ZnSb2F12 (C2), calculated at 300 K by ML-r²SCAN+rVV10 → frequency below which heat is carried (50%) 41.2 cm-1